# A fitted model's guesses (not calculations)

We ran ML-r2SCAN+rVV10 on the orthorhombic PtGe(101)/monoclinic HfTe<sub>3</sub>(001) interface and found that its minimum atom–atom distance between film and substrate is 2.69 angstrom.

When the trigonal Ge<sub>2</sub>Sb<sub>2</sub>Te<sub>5</sub>(0001)/tetragonal SnO<sub>2</sub>(100) interface is calculated with ML-r2SCAN+rVV10, the minimum atom–atom distance between film and substrate is 3.04 angstrom.

When the rhombohedral CrBr<sub>3</sub>(0001)/cubic InAs(110) interface is calculated with ML-r2SCAN+rVV10, the minimum atom–atom distance between film and substrate is 3.60 angstrom.

When the cubic Fe(100)/orthorhombic RuAs<sub>2</sub>(010) interface is calculated with ML-r2SCAN+rVV10, the minimum atom–atom distance between film and substrate is 2.36 angstrom.

When the cubic HfC(100)/cubic CaSe(100) interface is calculated with ML-r2SCAN+rVV10, the minimum atom–atom distance between film and substrate is 2.79 angstrom.

We ran ML-r2SCAN+rVV10 on the low-pressure Mg<sub>3</sub>BN<sub>3</sub>(10-10)/ζ-Fe2N-type W<sub>2</sub>C(010) interface and found that its minimum atom–atom distance between film and substrate is 1.96 angstrom.

When the cubic ZnS(100)/B1 MgO(100) interface is calculated with ML-r2SCAN+rVV10, the minimum atom–atom distance between film and substrate is 2.03 angstrom.

When the cubic ScAl<sub>3</sub>(100)/cubic Si(110) interface, fit 2 is calculated with ML-r2SCAN+rVV10, the minimum atom–atom distance between film and substrate is 2.49 angstrom.